Machine-learning estimates, not calculations

Compound; Space group; Case; Theory; Remark; Result
diamond cubic Si; Fd-3m; first-neighbour pair formed by a single Na interstitial and the N_Si substitutional defect; ML-estimated HSE06; -; binding energy (positive if they attract) (Fermi level at the conduction band's bottom) 1.16 eV
HfZrO4; Pc; La substituting for Zr with an extra O atom between lattice sites as its nearest neighbour, an ordered alloy; estimated HSE06; shallow levels aren't counted; ε(+2/+1) referenced to the valence band edge 0.65 eV
HfO2; Pca21; Fe migration by the interstitial mechanism, polar orthorhombic, charge +2; surrogate r2SCAN; -; hopping barrier for long-range diffusion 2.82 eV
4H-SiC; -; complex of the Ru-on-Si substitution and an extra O atom between lattice sites at nearest-neighbour separation; ML-estimated HSE06; shallow levels aren't counted; +2/+1 level, VBM-referenced 0.77 eV
zinc-blende ZnTe; -; +3 state of the Fe interstitial; ML-predicted r2SCAN; -; activation energy for migration 0.73 eV
wurtzite GaN; -; +2 state of Re_i; ML-estimated r2SCAN; -; energy barrier for diffusion (excluding formation) 1.41 eV
alpha-quartz SiO₂; -; O self-interstitial neighboring vanadium in an interstitial position; surrogate HSE06 hybrid DFT; shallow levels aren't counted; (2+/1+) charge transition level above the VBM 0.86 eV
Sc2O3; Ia-3; interstitial Hf atoms in charge state 0, bixbyite; ML-predicted HSE06; -; rate-limiting migration barrier 2.1 eV
wurtzite AlN; P63mc; one Si atom in place of a host Al atom and the P_Al substitutional defect side by side; ML-estimated HSE06; shallow levels aren't counted; E_C − ε(+1/-1) 1.14 eV
Si3N4; P63/m; interstitial tantalum diffusion, β-phase, charge 0; ML-predicted r2SCAN; -; migration barrier 1.12 eV
WSe2; P63/mmc; diffusing Hf interstitials in the +2 charge state, bulk 2H; estimated r2SCAN; -; migration enthalpy 1.73 eV
bixbyite Y2O3; -; Hf on the Y site next to a Ta atom occupying an Y site; ML-HSE06; -; binding energy of the neutral pair 0.35 eV
GeO2; -; Mo atom at an interstitial site [+2], α-quartz; ML-estimated r2SCAN; -; diffusion barrier 1.08 eV
diamond-cubic Ge; -; Sb on Ge's site next to interstitial Na; ML-estimated HSE06; -; binding energy of the pair in charge state +2 -0.29 eV
zinc-blende InP; -; Zr at a site normally held by In directly beside F substituting for P; ML-estimated HSE06; -; fixed-charge binding energy for F_P(+2) + Zr_In(+1) → F_P–Zr_In(+3) -0.43 eV
BN; F-43m; interstitial gold diffusion, zinc-blende, charge 0; surrogate HSE06; -; energy barrier for diffusion (excluding formation) 1.38 eV